Estimates for ideal, clean interfaces

1. Mo<sub>2</sub>B(101)/Ag<sub>3</sub>Sn(001) junction: ML-predicted r2SCAN+rVV10 work of interfacial separation 2.8 J/m^2
2. LuIr<sub>2</sub>(100)/YB<sub>4</sub>(001) junction: ML-predicted r2SCAN+rVV10 work of interfacial separation 4.5 J/m^2
3. Pm-3m HfRu(110) on Fd-3m LiGa(111): ML-predicted r2SCAN+rVV10 work of interfacial separation 2.2 J/m^2
4. Fe(100)/V<sub>3</sub>Si(100) junction: ML-predicted r2SCAN+rVV10 work of interfacial separation 4.5 J/m^2
5. Y<sub>2</sub>C(0001)/hexagonal Co(0001) junction: ML-predicted r2SCAN+rVV10 work of interfacial separation 3.4 J/m^2
6. Si-terminated W5Si3-structured W<sub>5</sub>Si<sub>3</sub>(110) covered by Ti(0001): ML-predicted r2SCAN+rVV10 (remark: this method has passed no lab check, and failed one on pairs that react) work of separation (WoS) 4.7 J/m^2
7. Co<sub>2</sub>FeGa(111)/ZrGe(001) junction: ML-predicted r2SCAN+rVV10 work of interfacial separation 3.8 J/m^2
8. Nb<sub>3</sub>Pt(110)/LaNi<sub>2</sub>(110) junction: ML-predicted r2SCAN+rVV10 work of interfacial separation 4.1 J/m^2
9. MgMoO<sub>4</sub>(110)/RbDyO<sub>2</sub>(10-11) junction: ML-predicted r2SCAN+rVV10 work of interfacial separation 0.6 J/m^2
10. Nb<sub>21</sub>S<sub>8</sub>(100)/Ni<sub>3</sub>Si(100) junction: ML-predicted r2SCAN+rVV10 work of interfacial separation 4.2 J/m^2
11. CdZnTe<sub>2</sub>(112) [zincblende (110)]/CuAlTe<sub>2</sub>(001) junction: ML-predicted r2SCAN+rVV10 work of interfacial separation 0.4 J/m^2
12. CaNb<sub>2</sub>O<sub>4</sub>(010)/Ag<sub>2</sub>SO<sub>4</sub>(001) junction: ML-predicted r2SCAN+rVV10 work of interfacial separation 1.4 J/m^2
13. P63/mcm Zr5Al3C(0001) on P63/mmc Mo2GaC(0001): ML-predicted r2SCAN+rVV10 work of interfacial separation 4.9 J/m^2
14. cubic GaN(110)/AgAlTe<sub>2</sub>(101) junction: ML-predicted r2SCAN+rVV10 work of interfacial separation 0.9 J/m^2
15. ferroelectric orthorhombic HfO<sub>2</sub>(210)/ZnGeN<sub>2</sub>(010) junction: ML-predicted r2SCAN+rVV10 work of interfacial separation 1.9 J/m^2
16. Nb<sub>2</sub>AlC(0001)/CoSi(111) junction: ML-predicted r2SCAN+rVV10 work of interfacial separation 5.2 J/m^2
17. NbRu(101)/NbIr(101) junction: ML-predicted r2SCAN+rVV10 work of interfacial separation 4.8 J/m^2
18. HfMo<sub>2</sub>(110)/Gd<sub>3</sub>NbO<sub>7</sub>(100) junction: ML-predicted r2SCAN+rVV10 (remark: this method failed a lab check: work of separation) work of interfacial separation 2.9 J/m^2
19. Ir(100)/ScF<sub>3</sub>(100) junction: ML-predicted r2SCAN+rVV10 (remark: this method failed a lab check: work of separation) work of interfacial separation 0.5 J/m^2
20. NdGa<sub>2</sub>(0001)/Ag(100) junction: ML-predicted r2SCAN+rVV10 work of interfacial separation 2.2 J/m^2
21. Ir(111)/TiIr<sub>3</sub>(110) junction: ML-predicted r2SCAN+rVV10 work of interfacial separation 5 J/m^2
22. Fm-3m Ni(111) on P-6m2 MoP(10-10): ML-predicted r2SCAN+rVV10 work of interfacial separation 4.2 J/m^2
23. SrMg<sub>2</sub>N<sub>2</sub>(0001)/CaSO<sub>4</sub>(001) junction: ML-predicted r2SCAN+rVV10 work of interfacial separation 0.6 J/m^2
24. NiSb(10-10)/fcc Co(111) junction: ML-predicted r2SCAN+rVV10 work of interfacial separation 2.1 J/m^2